Estimates for ideal, clean interfaces

LaCuO3(01-12) (R-3c) on YPt2(100) (Fd-3m) by estimated r²SCAN+rVV10 → interfacial work of separation 5.4 J/m^2